## RhBi3S6 (Ia-3)
ML-HSE06 results
predicted bandgap: 1.1 eV

## nickel monophosphide contact on AlGaN2(000-1)
ML-r²SCAN with HSE06 band edges results
remark: this method failed a lab check
n-type barrier height: 1.3 eV

## In4SeSO4 (Imm2), (110) surface
an ML model of the study of adsorption in HSE06 (starting from r²SCAN+rVV10's structures) results
S adsorption energy (HSE06): 0.4 eV

## amorphous SiBOxNy (Si:B = 56:44, O:N = 63:37)
ML-r²SCAN with HSE06's shift results
remark: a learned potential made the glass; this method failed a lab check
predicted Tauc band gap: 5.3 eV

## AcBiS3 (P21/m), temp. 300 K
ML-r²SCAN+rVV10 results
isotopically pure lattice thermal conductivity: 1.9 W/(m K)

## SrLa2Si6Au6 (P-4m2)
ML-r2SCAN results
bare plasma frequency ωpl: 3.8 eV

## CsK2Be6(BO3)5 (C2)
ML-r2SCAN results
κL (avg., isotopically pure, 300 K, r2SCAN-BTE): 1.5 W/(m K)

## Al host with Pt solute at T = 650 K
ML-r2SCAN results
free energy of grain boundary segregation: -0.6 eV